Approximate values: calculated results with some random noise added.

Note on Cu migration by the vacancy mechanism in Ti (P63/mmc, hcp, on Ti's site, paired with a vacancy of Ti): activation energy for diffusion with approximate DFT-r2SCAN is about 3.2 eV.
For reference, the approximate DFT-r2SCAN activation energy for diffusion for diffusion of Ru-site Ga via Ru vacancies in hcp ruthenium (P6₃/mmc, No. 194) is about 5.06 eV.
Checked the approximate DFT-r2SCAN activation energy for diffusion for diffusion of Al-site Re via Al vacancies in fcc aluminum (Fm-3m, No. 225) (remark: The lowest form has the vacancy as far from the guest as the definition allows, so they may repel, and be kept together only by the definition) and got about 3.28 eV.
Checked the approximate DFT-r2SCAN activation energy for diffusion for Ge migration by the vacancy mechanism in Ru (P63/mmc, hcp, on Ru's site, paired with a vacancy of Ru) and got 4.73 eV.
